# Output of a DFT surrogate

We ran ML-HSE06 on orthorhombic Sr2SiO4 (space group Pnma) and found that its estimated E_gap is 5.66 eV. We ran ML-r2SCAN on CsH2PO4 (space group P21/m) (remark: without LO-TO splitting) and found that its highest Γ-point phonon frequency is 3061 cm⁻¹.